Task: estimate the ML-r2SCANh result for monoclinic Ti2Ge3S5O5 (space group P2_1/c, monoclinic) (remark: without LO-TO splitting).
Answer: highest-frequency Γ mode without LO–TO splitting 849 cm^-1

Task: estimate the ML-r2SCAN and HSE06 result for orthorhombic VCa3As3O13 (space group Imm2, orthorhombic).
Answer: electronic dielectric constant 3.15

Task: estimate the ML-r²SCAN result for cubic ZrCa6Se8 (space group Fm-3m, cubic).
Answer: electron band mass 0.79 m₀

Q: What does ML-optB86b-vdW give for triclinic Na2SbRuN3O12 (space group P-1, triclinic)?
A: The predicted band-gap energy is 1.41 eV.